Calculated results with some random noise added

1. HfO2 [Pca21], Ti on Hf's site next to interstitial H: approximate HSE06 ε(2-/3-) − E_v 4.95 eV